Formula & Space group & Functional & Maximum plasma frequency [eV] \\
\hline
barium strontium calcium fluoride (Ba$_{7}$SrCa$_{8}$F$_{16}$) & Fmmm, no. 69 & ML-r2SCAN+U & 1.73 \\
Hf8Zr21FeTe2Pt42 & P6322 & ML-DFT-r2SCAN & 2.89 \\
YbScIn$_{2}$Rh$_{6}$S$_{4}$ & R$\bar{3}$m, no. 166 & ML-DFT-r2SCAN & 1.93 \\
Sr$_{4}$Nb$_{3}$VPtRh$_{3}$ & Pmm2, no. 25 & ML-DFT-r2SCAN & 2.76 \\
CaCu$_{2}$Al$_{2}$ intermetallic & I4/mmm, no. 139 & ML-DFT-r2SCAN & 7.03 \\
Zr2Ni2Pd2InAl & P-4m2 & ML-DFT-r2SCAN & 4.18 \\
BaCaAu intermetallic & C2/m, no. 12 & ML-r2SCAN+rVV10 & 3.27 \\
La3Ir5B & Imma & ML-DFT-r2SCAN & 3.15 \\
La$_{2}$AuIn$_{8}$ intermetallic & P4/mmm, no. 123 & ML-DFT-r2SCAN & 4.87 \\
scandium nickel ruthenium boride (Sc$_{2}$Ni$_{3}$Ru$_{3}$B$_{4}$) & P2/m, no. 10 & ML-DFT-r2SCAN & 4.27 \\
lanthanum palladium gallium germanide (LaPdGa$_{3}$Ge) & I4mm, no. 107 & ML-DFT-r2SCAN & 4.86 \\
TbMn6Ge6 & P6/mmm & ML-DFT-r2SCAN & 2.39 \\
strontium zirconium chromium oxide (SrZrCr$_{2}$O$_{8}$) & Immm, no. 71 & ML-DFT-r2SCAN & 0.89 \\
CaSrAu & P-62m & ML-DFT-r2SCAN & 3.17 \\
Hf8Nb3VIr8 & P3m1 & ML-DFT-r2SCAN & 3.15 \\
YNiGeAs$_{3}$ & P$\bar{3}$m1, no. 164 & ML-DFT-r2SCAN & 3.54 \\
Ba2Mg2Al3Te3Au4 & P4/mmm & ML-r2SCAN+rVV10 & 4.23 \\
FeCoHf6 & C2/m & ML-DFT-r2SCAN & 2.90 \\
Bi4CuSe7 & P-3m1 & ML-r2SCAN+rVV10 & 1.63 \\
La$_{2}$NiAl$_{8}$ intermetallic & P4/mmm, no. 123 & ML-DFT-r2SCAN & 5.09 \\
niobium chromium boride (NbCrB$_{3}$) & Cmcm, no. 63 & ML-DFT-r2SCAN & 3.17 \\
Ti$_{2}$AlV$_{2}$SbC$_{2}$ & Imm2, no. 44 & ML-DFT-r2SCAN & 2.88 \\
O$_{2}$LaGa$_{6}$ & P6/mmm, no. 191 & ML-DFT-r2SCAN & 6.06 \\
Y$_{3}$PdAg$_{2}$In$_{3}$ intermetallic & P$\bar{6}$2m, no. 189 & ML-DFT-r2SCAN & 5.08 \\